Machine-learning estimates for known or invented materials (not simulated directly):

[ML-DFT-r2SCAN] Li8Sb2Se (Immm), (100) surface: surface formation energy = 0.5 J m⁻²
[ML-DFT-r2SCAN] Ca4ZrTi3Ge4O20 (P-1): ion-clamped dielectric constant = 4.1
[ML-r2SCAN on a learned potential's paths] La2Sn2O7 (Fd-3m), O migration by the vacancy mechanism, charge: -2, path: the easiest: diffusion barrier = 0.8 eV
[ML-DFT-r2SCAN] LaY7O12 (C2/c), (011) surface, from the bulk band edges: IP = 5.9 eV
[ML-DFT-r2SCAN] Mn3Au9Si (P6_3/mmc, #194): αV/3 at room temperature = 17 ppm/°C
[ML-r2SCAN with HSE06 band edges] NaAl2Cu2PSe7 (C2/c, #15), Mg_Na (remark: further charges may be stable): transition level ε(+/0) measured from the VBM = 1.5 eV
[ML-RPBE] Sc3Cu (Pnma, #62), (001) surface plane: Ead of H using RPBE = -1.0 eV
[ML-DFT-r2SCAN] NaSrAsReO6 (P4_2/mmc, #131), (100) surface plane: IP = 4.0 eV
[ML-DFT-HSE06] SrBi2ZrO6 (P4mm, #99): ion-clamped dielectric constant = 5.1
[an ML model of a dielectric-dependent hybrid + SOC] β-Al0.5In0.5GaO3/β-In0.5Ga1.5O3 on β-AlIn0.25Ga0.75O3(001) (remark: this method failed a lab check): barrier height for electrons going from the first layer to the second layer = -0.3 eV
[ML-DFT-r2SCAN] PtAs (Pbca), As and Pt on each other's sites, charge: 0: defect formation energy E_form of a closely spaced antisite pair = 2.7 eV
[an ML model of the study of adsorption in HSE06 (starting from r2SCAN's structures)] Ge4Te3O (Pmn2_1, #31), (110) surface plane: O adsorption energy (HSE06) = 1.4 eV